# Predictions of a model fitted to DFT for materials that may not exist (not calculations)

(010)-oriented AlSc2Y surface [Immm] | ML-r2SCAN | γ_surf 1.2 J/m^2
melt-quenched amorphous Si–Sr–B–O–N (28.5 at.% Si, 12.6 at.% Sr, 4.1 at.% B, 13.2 at.% O and 41.7 at.% N) | ML-r2SCAN with HSE06's shift (remark: a learned potential made the glass; this method failed a lab check) | predicted E_Tauc 4.3 eV
Mn6CoIr [P-6m2], (0001) surface | ML-r2SCAN | vacuum work function 4.6 eV
MgSe [F-43m], I on Se's site | ML-HSE06 (remark: further charges may be stable) | (+1/0) level relative to the valence band maximum 3.6 eV